According to ML-r2SCAN shifted to the HSE06 gap, Rb2CdMnH6 in P-3m1 has a refractive index at 589 nm (across c) of 1.80.
At the ML-r2SCAN+rVV10 level, monoclinic Ba2P2Pr in C2/m, monoclinic shows a highest plasma frequency of 1.47 eV.
According to ML-r2SCAN, trigonal N4NiSeSrTa3 in P-3m1, trigonal has a transverse sound speed of 2.91 km/s.
According to ML-r2SCAN+rVV10, orthorhombic ordered K4Ba0.5Sr0.5V2S8 in Ibam, orthorhombic has a hole mass (along c) of 4.8 m_e.
According to ML-r2SCAN, monoclinic O8P2SnSr in C2/c, monoclinic has a mean longitudinal polar phonon of 54.5 meV.
According to ML-r2SCAN, hexagonal Ga3SiSr2 in P-6m2, hexagonal has a rms Fermi velocity of 5.58 ×10⁵ m/s.
At the ML-r2SCAN shifted to the HSE06 gap level, orthorhombic BO4RbTi in Imm2, orthorhombic shows a refractive index at 589 nm (along c) of 1.79.
At the ML-r2SCAN shifted to the HSE06 gap level, monoclinic K2O6SeW in P2_1/c, monoclinic shows an onset of direct absorption at 10 per μm of 5.32 eV.
According to ML-r2SCAN, tetragonal InMo6Pd3Ru2 in P4mm, tetragonal has a formation energy with spin-orbit coupling of -0.04 eV/atom.
At the ML-r2SCAN + SOC level, rhombohedral calcium perrhenate (CaRe2O8) in R-3c, rhombohedral shows a r2SCAN gap with the coupling of 4.44 eV.
According to ML-r2SCAN+rVV10 shifted to the HSE06 gap, C5H12BrN3O2 in P21 has a Abbe number of 46.8.
According to ML-r2SCAN, Bi3MgO7 in Pnma has a sunlight absorbed by an opaque piece of 79.1 %.
According to ML-r2SCAN, tetragonal CoCuGe in P4_2/mmc, tetragonal has a reflectance (dip in reflectance) of 41.2 %.
According to ML-HSE06 + SOC, the interface of In0.5625Ga0.4375As with In0.375Al0.375Ga0.25As0.5Sb0.5 on InAs(001) has a predicted second layer's gap of 0.85 eV.
At the ML-r2SCAN+rVV10 with HSE06 band edges level, I-42m Cu2WS4(001) on I4/mmm Sr2TiO4(001) shows a conduction offset (film less substrate) of -2.28 eV.
At the ML-r2SCAN level, hexagonal MnRaS3 in P6_3/mmc, hexagonal shows a distance to the next valence band of its spin of 0.092 eV.